Surrogate-model predictions

## I41/amd YSi2(001) on P6/mmm LaZn5(0001)
estimated r2SCAN+rVV10 results
work of separation per unit area: 2.37 J m-2

## Nb(110) on MoSi-ended Mo3Si(001) (A15 structure)
estimated r2SCAN+rVV10 results
remark: this method has passed no lab check, and failed one on pairs that react
interface separation energy: 4.51 J m-2

## orthorhombic RuGa2(111) on cubic BeS(110)
estimated r2SCAN+rVV10 results
work of separation per unit area: 0.78 J m-2

## W(110) in contact with Na2O(110)
estimated r2SCAN+rVV10 results
remark: this method failed a lab check: a work of adhesion's change between two substrates
interface separation energy: 1.55 J m-2